Values estimated by a neural network for materials that may not exist (not first-principles results)

[ML-DFT (r2SCAN)] triclinic K4Bi3SbO12 (P-1): effective mass (holes) = 13 m0
[ML-HSE06 + SOC] InxGa1−xAs (x = 0.5625)–Al0.4375Ga0.5625As0.8125P0.1875 heterointerface, (001) orientation, at the in-plane lattice constant of InP (remark: this method failed a lab check): band offset CBM(Al0.4375Ga0.5625As0.8125P0.1875) − CBM(In0.5625Ga0.4375As) = 0.7 eV
[an ML model of the study of adsorption in HSE06+D4 (starting from r2SCAN's structures)] monoclinic LaNbO4 (P2/c), (21-1) face: adsorption energy E_ads of NH3 calculated using HSE06 with the D4 dispersion correction = -1.1 eV
[ML-r2SCAN+rVV10 with HSE06 band edges] PdCoO2(0001) (R-3m)/InGaAs2(112) (P-4m2) [zincblende (110)] interface (remark: this method failed a lab check): n-type Schottky barrier = 0.1 eV
[ML-DFT (r2SCAN)] monoclinic Ba3U2Co4 (C2/m), (20-1) face: r²SCAN ΔE_ads(F) = -2.9 eV
[ML-r2SCAN+rVV10] CeCl2F4 (P2/m): formation energy = -2.8 eV per atom
[ML-r2SCAN with HSE06 band edges] monoclinic YCuSe2 (C2/m), substitutional bromine impurity at the selenium site (BrSe), growth conditions giving the lowest defect formation energy (remark: further charges may be stable): defect formation energy at mid-gap = 1.0 eV
[ML-HSE06 + SOC] GaAs0.125Sb0.875/In0.6875Al0.3125As0.3125P0.6875 on GaSb(110) (remark: this method failed a lab check): band offset VBM(GaAs0.125Sb0.875) − VBM(In0.6875Al0.3125As0.3125P0.6875) = 0.8 eV